{"formula": "Ge3Mo3W2S16", "sg": "P-6m2", "xc": "ML-r2SCAN+rVV10", "orientation-averaged linear expansion coefficient α(300 K) [ppm/°C]": 7.6}
{"formula": "YbMn16As12Se3", "sg": "Pnma", "xc": "ML-r2SCAN, quasi-harmonic to first order", "αV/3 at 300 K (r2SCAN) [ppm/°C]": 15.9}